Estimated by a model fitted to DFT

Within estimated HSE06, a nearest-neighbor pair of a F interstitial and Te replacing a Ge atom in germanium is found to have a fixed-charge binding energy (q = +1) of 0.79 eV.

Within estimated HSE06, vanadium at an interstitial site complexed with Zn incorporated on the Ga sublattice in zinc-blende gallium antimonide is found to have a complex binding energy (($\mathrm{Zn_{Ga}}$-$\mathrm{vanadium_{i}}$)$^{0}$ formed from $\mathrm{Zn_{Ga}}^{-}$ + $\mathrm{vanadium_{i}}^{+}$, > 0 is attractive) of 0.4 eV.

Within ML-estimated HSE06, a Si_Ga substitution paired with a chromium atom at an interstitial site in wurtzite GaN is found to have a binding energy (positive if they attract) (between neutral defects) of 0.25 eV.

Within surrogate HSE06, a substitutional P atom next to vanadium at an interstitial site in Si is found to have a binding energy for P_Si^{•} + vanadium_i^{•} ⇌ (P_Si-vanadium_i)^{••} (positive means attraction) of -0.3 eV.

Within surrogate HSE06, a Li interstitial beside an Y_Zr substitution in Hf0.5Zr0.5O2 in hafnia's polar orthorhombic form, with Hf and Zr in alternate (001) planes is found to have a binding energy of the neutral pair of 4.91 eV.

The F interstitial with the Mg_Ge substitutional defect as its nearest neighbour in quartz-type GeO2 was studied in ML-predicted HSE06, where its energy released by the reaction Mg_Ge(0) + F_i(0) → Mg_Ge–F_i(0) equals 1.45 eV.

K at an interstitial site immediately neighbouring C at a site normally held by O in monoclinic HfO2 (P21/c) was studied in surrogate HSE06, where its binding energy (positive if they attract) (C_O(+4) + K_i(+1) → C_O–K_i(+5)) equals -0.43 eV.

Nb substituting Zn and migrating via a Zn vacancy carrying total charge +1 in ZnO (wurtzite) was studied in estimated HSE06, where its migration barrier equals 1.79 eV.

Within ML-predicted r2SCAN, Lu_C with a neighbouring V_C in TiC (rock-salt) is found to have an energy barrier for diffusion (excluding formation) of 4.83 eV.

Vacancy-mediated Ge diffusion in Au (Fm-3m) (fcc, on Au's site, paired with a vacancy of Au) was studied in surrogate r2SCAN, where its migration energy equals 0.29 eV.

Within ML-estimated HSE06, substitutional La on the Ga sublattice beside K on the Ga site in zinc-blende GaP (remark: shallow levels aren't counted) is found to have a depth of the -1/-2 level below the CBM of 1.35 eV.

The complex formed by the C interstitial and the vanadium interstitial in bixbyite In2O3 was studied in surrogate HSE06 (remark: shallow levels aren't counted), where its transition level above valence band (+7/+5) equals 1.08 eV.

C on Si's site next to interstitial Li in quartz (SiO2) (P3221) was studied in ML-HSE06 (remark: shallow levels aren't counted), where its transition level above valence band (-1/-2) equals 7.55 eV.

Within ML-predicted r2SCAN, He on interstitial sites [+2] in zinc-blende ZnTe is found to have a migration enthalpy of 0.73 eV.

The As_In-Hf_In pair in cubic InP (F-43m) was studied in ML-HSE06 (remark: shallow levels aren't counted), where its location of ε(+3/+2) above the valence band edge equals 0.28 eV.

Within surrogate HSE06, Ca on Y's site next to Ta on Y's site in bixbyite Y2O3 (remark: shallow levels aren't counted) is found to have a position of the +1/0 level above the VBM of 4.66 eV.